Properties predicted by machine learning for possibly hypothetical materials (not calculations).

| compound | functional | electron barrier [eV] |
|---|---|---|
| Cu(111)/NaTaO3(001) | ML-r²SCAN+rVV10 with HSE06 band edges | 0.22 |
| Hf(0001) on LaOBr(001) (matlockite structure) | ML-r²SCAN+rVV10 with HSE06 band edges | 1.06 |
| Ag(001) on MgCO3(10−14) (calcite structure) | ML-r²SCAN+rVV10 with HSE06 band edges | 2.45 |
| Pd(111) on SrSnO3(001) (orthorhombic perovskite structure) | ML-r²SCAN+rVV10 with HSE06 band edges | 0.79 |
| Pt(001)/La2SiO5(−101) | ML-r²SCAN+rVV10 with HSE06 band edges | 3.66 |
| Ir(111)/HfGeO4(001) | ML-r²SCAN+rVV10 with HSE06 band edges | 2.40 |
| Co(0001)/BaWO4(001) | ML-r²SCAN+rVV10 with HSE06 band edges | 2.02 |
| RuAl(110)/BeO(10−10) | ML-r²SCAN+rVV10 with HSE06 band edges | 5.29 |
| Sb(0001) on PbF2(111) (fluorite structure) | ML-r²SCAN+rVV10 with HSE06 band edges | 2.49 |
| Cd(0001) on HfO2(100) (polar orthorhombic hafnia structure) | ML-r²SCAN+rVV10 with HSE06 band edges | 1.40 |
| Pb(111)/BaO-terminated BaSnO3(001) | ML-r²SCAN+rVV10 with HSE06 band edges | -0.13 |
| Au(001) on CeO2(110) (fluorite structure) | ML-r²SCAN+rVV10 with HSE06 band edges | 1.36 |
| Al3Sc(111)/Al-terminated LiAlO2(101) | ML-r²SCAN+rVV10 with HSE06 band edges | 2.50 |
| CuAu(101)/LiGaO2(010) | ML-r²SCAN+rVV10 with HSE06 band edges | 1.99 |
| K(110)/NaTaO3(010) | ML-r²SCAN+rVV10 with HSE06 band edges | -0.12 |
| Ru(0001)/BeAl2O4(100) | ML-r²SCAN+rVV10 with HSE06 band edges | 5.27 |
| Ce(001) on MgAl2O4(001) (spinel structure) | ML-r²SCAN+rVV10 with HSE06 band edges | 1.90 |
| Ni(001)/Ta2O5(111) | ML-r²SCAN+rVV10 with HSE06 band edges | 1.11 |
| Tl(0001)/Sr-terminated SrHfO3(010) | ML-r²SCAN+rVV10 with HSE06 band edges | 2.68 |
| Co(0001)/zinc blende-structured BN(110) | ML-r²SCAN+rVV10 with HSE06 band edges | 3.02 |
| CuAu(101) on Nb2O5(111) (B-type pentoxide structure) | ML-r²SCAN+rVV10 with HSE06 band edges | 0.66 |
| TiN(001)/Ca-terminated CaZrO3(010) | ML-r²SCAN+rVV10 with HSE06 band edges | 0.92 |
| Pd(001)/La2O3(0001) | ML-r²SCAN+rVV10 with HSE06 band edges | 2.79 |
| Ag(001)/SrF2(111) | ML-r²SCAN+rVV10 with HSE06 band edges | 3.40 |